CeYGeCl2 [P3m1] | ML-HSE06 | estimated band gap Eg 0.60 eV
ScGa2InS6 [C2/c] | ML-HSE06 | estimated band gap Eg 2.21 eV
SnNb4Se8 [R3m] | ML-HSE06 | estimated band gap Eg 0.06 eV
RbBa3O2 [P21/m] | ML-HSE06 | estimated band gap Eg 0.00 eV
strontium tetrafluoroborate [P-3m1] | ML-HSE06 | estimated band gap Eg 10.24 eV
Bi2Pb3O7 [P21] | ML-DD-r2SCANH with spin-orbit coupling | estimated band gap Eg 2.66 eV
Al2H2WS4O12 [P21/m] | ML-DD-RSH-CAM with spin-orbit coupling | estimated band gap Eg 4.84 eV
Cd5Ni5B12O28 [R3m] | ML-HSE06 | estimated band gap Eg 4.41 eV
Rb4HgBi2 [R-3m] | ML-HSE06 | estimated band gap Eg 0.89 eV
Re15H7NO3S [Fmm2] | ML-HSE06 | estimated band gap Eg 0.00 eV
LiTl3In2RuBr10 [P-4] | ML-HSE06 | estimated band gap Eg 2.20 eV
Sn2OF5 [C2] | ML-HSE06 | estimated band gap Eg 2.95 eV
MgGeAsP [Cc] | ML-GW (G₀W₀@r2SCAN) | estimated band gap Eg 2.08 eV
TiIn2Ga3Se9 [Cc] | ML-G0W0 with spin-orbit coupling | estimated band gap Eg 1.38 eV
BaAl2O3(TeO3) [Pm] | ML-G0W0 with spin-orbit coupling | estimated band gap Eg 5.70 eV
C4H8N6 [P21/c] | ML-HSE06 | estimated band gap Eg 4.54 eV
Al2SnSe [I-42d] | ML-HSEsol | estimated band gap Eg 1.40 eV
Ca2CdGaTe5 [Cmc21] | ML-HSE06 | estimated band gap Eg 0.00 eV
HgBeSiO4 [P-1] | ML-HSE06 | estimated band gap Eg 3.47 eV
Ba12Al14O33 [P-4m2] | ML-DD-r2SCANH with spin-orbit coupling | estimated band gap Eg 5.40 eV
Cs20HSCl16 [P21/m] | ML-G0W0 with spin-orbit coupling | estimated band gap Eg 3.35 eV
Ba4NiAu2 [Pnma] | ML-HSE06 | estimated band gap Eg 0.00 eV
Mg7CaBi16O48 [P-31m] | ML-HSE06 | estimated band gap Eg 1.98 eV
CsBiO2 [Fdd2] | ML-G0W0 with spin-orbit coupling | estimated band gap Eg 4.06 eV